| Formula | Symmetry | System | Method | Result |
|---|---|---|---|---|
| rhombohedral Rb2HfSeO6 | R3 | manganese replacing hafnium | ML-r2SCAN, against HSE06's band edges | ionisation energy of the defect's deepest level with respect to the closer band edge 1.78 eV |
| tetragonal Y2AgTi4Al3 | P-4m2 | - | ML-DFT-r2SCAN | Pugh's ductility index (B/G) 2.37 |
| orthorhombic Bi7YO12 | I212121 | - | ML-r2SCAN and HSE06 | highest piezoelectric harvester figure of merit 2.22 GPa |
| tetragonal SnGe2Si2 | I-4 | - | ML-r2SCAN with spin–orbit coupling | CB spin splitting 0.1 meV |
| monoclinic Tl7Cr14IrAuS16 | C2 | - | ML-r2SCAN shifted to the HSE06 gap | n(0) 3.44 |
| monoclinic Ca5Sr2Te5 | C2/m | - | ML-r2SCAN+rVV10 | predicted SOC-corrected band gap 0.01 eV |
| BaV2O6 | P212121 | - | ML-r2SCAN shifted to the HSE06 gap | α_direct at λ = 589 nm 0.0 per μm |
| hexagonal SrNi3Ga2 | P6/mmm | - | ML-DFT-r2SCAN | elastic stiffness constant C11 177 GPa |